Correction: the ML-estimated out-of-plane lattice constant of Ca12InPt7 (I4/mcm) is 8.5 Å.